Machine-learning estimates (not first-principles results).

formula; space group; system; functional; result
Li3AcO4; Pmn21; at a temperature of 300 K; ML-r2SCAN+U; lattice thermal conductivity κL 3.1 W/m-K
Y3Zn3Al8; Immm; -; ML-DFT (r2SCAN); interband ε2 at 0.5 eV 70